Machine-learning estimates, not calculations

Crystal & Space group & System & Functional & Remark & Result \\
\hline
α-quartz SiO2 & P3221 & As_Si substitutional defect next to Sr substituting for Si & ML-HSE06 & shallow levels aren't counted & energy of the +2/+1 transition above the valence band top 0.62 eV \\
HfO2 & P21/c & +2 state of Ru in interstitial configuration, monoclinic & estimated r2SCAN & - & diffusion barrier 3.73 eV \\
2H-WSe2 & P63/mmc & complex of substitutional beryllium on the tungsten sublattice and calcium on the tungsten site & estimated HSE06 & - & binding energy (positive if they attract) (Be_W(-1) + Ca_W(0) → Be_W–Ca_W(-1)) 1.67 eV \\
Al2O3 & R-3c & S_i(0), corundum & ML-estimated HSE06 & - & energy barrier for diffusion (excluding formation) 1.52 eV \\
crystalline InGaZnO4, with Ga and Zn ordered in rows & - & Al in place of one Ga atom next to a Si atom occupying an O site & ML-predicted HSE06 & shallow levels aren't counted & (+2/0) level measured from the valence band maximum 2.02 eV \\
silicon & - & Ag-on-Si substitution next to substitutional B on the Si site & estimated HSE06 & shallow levels aren't counted & transition level above valence band (0/-1) 0.54 eV \\
bixbyite In2O3 & - & first-neighbour pair formed by Y at a site normally held by In and Mg occupying one In site & ML-predicted HSE06 & shallow levels aren't counted & +1/0 transition level relative to the CBM (downward) 2.13 eV \\
monoclinic ZrO2 & - & nearest-neighbour pair of the Ba-on-Zr substitution and C on the O sublattice & ML-HSE06 & - & binding energy associated with Ba_Zr(0) + C_O(+6) → Ba_Zr–C_O(+6) 1.64 eV \\
β-Ga2O3 & - & single P atom replacing Ga with substitutional Cl on the O site as its nearest neighbour & ML-HSE06 & - & neutral complex dissociation energy 0.38 eV \\
cubic CaF2 & - & first-neighbour pair formed by a single Se atom replacing F and one Si atom in place of a host Ca atom & ML-predicted HSE06 & shallow levels aren't counted & ε(-1/-3) − E_V 8.9 eV \\
β-Si3N4 & - & Mg on Si's site next to Sc on Si's site & surrogate HSE06 & - & binding energy (positive if they attract) (Mg_Si(0) + Sc_Si(+1) → Mg_Si–Sc_Si(+1)) 1.15 eV \\
w-AlN & - & single N vacancy immediately neighbouring the C_i defect & ML-predicted HSE06 & - & complex binding energy for total charge +2 1.69 eV \\
zinc-blende ZnS & - & Ge on Zn's site next to Mn on Zn's site & ML-estimated HSE06 & shallow levels aren't counted & +1/0 level, VBM-referenced 1.76 eV \\
wurtzite ZnO & - & C_Zn-Se_O complex & ML-HSE06 & shallow levels aren't counted & ε(+2/0) above the valence band maximum 2.14 eV \\
SiC & F-43m & Ta migration by the vacancy mechanism, 3C, on Si's site, paired with a vacancy of Si, charge +4 & estimated HSE06 & - & activation energy for migration 5.27 eV \\
HfZrO4 & Pc & Fe_i-O_i pair, an ordered alloy & ML-predicted HSE06 & shallow levels aren't counted & ε(+4/+3) referenced to the valence band edge 0.98 eV \\
In0.5Ga0.5As, with In and Ga in alternate (001) planes (the real alloy is mostly random) & - & Lu at a site normally held by In next to N at a site normally held by As & ML-estimated HSE06 & - & binding energy evaluated at mid-gap 0.39 eV \\
bixbyite Y2O3 & - & Ni interstitial in the first coordination shell of one P atom in place of a host O atom & ML-estimated HSE06 & - & energy gain upon P_O(+5) + Ni_i(+2) → P_O–Ni_i(+7) -1.78 eV \\
bulk 2H-MoS2 & - & nearest-neighbor pair of an extra, interstitial Mn atom and Ti on the Mo site & ML-HSE06 & shallow levels aren't counted & E(+1/0) − E_VBM 0.06 eV \\
rock-salt titanium carbide & Fm-3m & diffusion of Ti-site vanadium via Ti vacancies & ML-DFT-r2SCAN & - & migration barrier 5.21 eV \\
rutile GeO2 & P42/mnm & complex of the Cu_Ge substitutional defect and the B_Ge substitutional defect at nearest-neighbour separation & surrogate HSE06 & shallow levels aren't counted & energy of the +1/0 transition above the valence band top 0.17 eV \\
C & Fd-3m & Fe_i defect adjacent to Fe at a site normally held by C & estimated HSE06 & - & binding energy (positive if they attract) (Fe_C(-1) + Fe_i(0) → Fe_C–Fe_i(-1)) 2.34 eV \\
tetragonal SrTiO3 & I4/mcm & extra F atom between lattice sites immediately neighbouring the C-on-Sr substitution & estimated HSE06 & shallow levels aren't counted & transition level above valence band (+1/-1) 2.38 eV \\
cubic ZnSe & - & 1NN complex of Be on the Zn sublattice with Ti on the Zn sublattice & ML-estimated HSE06 & - & binding energy (positive if they attract) (Fermi level at the conduction band's bottom) 0.09 eV \\